Approximate values: calculated results with some random noise added.

For reference, the approximate HSE06 binding energy (positive if they attract) (between neutral defects) for the H_{i}–H_{i} complex in tetragonal SrTiO3 (remark: sensitive to the host's soft mode; the perfect host can distort, which the reference lacks) is -0.45 eV.
In the case of the N_{i}–H_{i} complex in AlN (aluminum nitride), the binding energy (positive if they attract) (between neutral defects) from approximate HSE06 is about 3.67 eV.
This section concerns Zr on Al's site next to interstitial N in wurtzite AlN (P63mc), whose binding energy (positive if they attract) (between neutral defects) in approximate HSE06 is about 3.41 eV.
What does approximate HSE06 give for the binding energy (positive if they attract) (between neutral defects) of a vacancy of C next to a vacancy of C in 3C-SiC (F-43m)? 1.51 eV.
Based on approximate HSE06, the binding energy (positive if they attract) (between neutral defects) for the Ti_{Hf}–Sr_{Hf} complex in HfO2 (hafnium oxide) (Pca2_1, No. 29) (remark: the host may rearrange around Sr_Hf–Ti_Hf(0)) is estimated at about 0.88 eV.
Approximate HSE06 | the Zn_{Al}–Cl_{O} complex in alpha-Al2O3 (R-3c, No. 167) | binding energy (positive if they attract) (between neutral defects) | about 7.5 eV
[approximate HSE06] The binding energy (positive if they attract) (between neutral defects) for the V_{Cu}–Mg_{Cu} complex in Cu2O (copper oxide) (Pn-3m, No. 224) (remark: the host may rearrange around v_Cu(0)) is 3.95 eV.
Checked the approximate HSE06 binding energy (positive if they attract) (between neutral defects) for the Hf_{Zr}–Cl_{O} complex in monoclinic ZrO2 and got about 0.18 eV.
Density functional theory with approximate HSE06 puts the binding energy (positive if they attract) (between neutral defects) for the C_{i}–Ga_{Si} complex in Si at 0.95 eV.
The approximate HSE06 result for the binding energy (positive if they attract) (between neutral defects) of the Y_{Hf}–La_{Hf} complex in ferroelectric orthorhombic HfO2 is 0.75 eV.
Q: What is the approximate HSE06 binding energy (positive if they attract) (between neutral defects) for F on O's site next to Si on Al's site in rhombohedral LaAlO3 (R-3c)? A: about -0.93 eV.
In approximate HSE06, the binding energy (positive if they attract) (between neutral defects) associated with the Mg_{Hf}–Ba_{Hf} complex in monoclinic HfO2 (P2_1/c, No. 14) (remark: the host may rearrange around Ba_Hf–Mg_Hf(0); the host may rearrange around Ba_Hf(0)) is 2.0 eV.
